{"formula": "FeBa3Zr2Bi2O12", "sg": "P1", "xc": "ML-r2SCAN meta-GGA", "B0 [GPa]": 136}
{"formula": "InPd3(101) surface", "sg": "I4/mcm", "xc": "ML-RPBE", "work function [eV]": 4.49}
{"formula": "amorphous SiO2/HfO2 with an oxide layer of 50% Be and 50% Nb", "xc": "ML-r2SCAN meta-GGA", "remark": "a learned potential made the glass; this method failed a lab check; the HfO2 is largely crystalline", "ΔVt [V]": -0.029}
{"formula": "Ba3H9La", "sg": "P3m1", "case": "neutral point defect v_La, La-rich growth conditions", "xc": "ML-r2SCAN meta-GGA", "E_form [eV]": 5.17}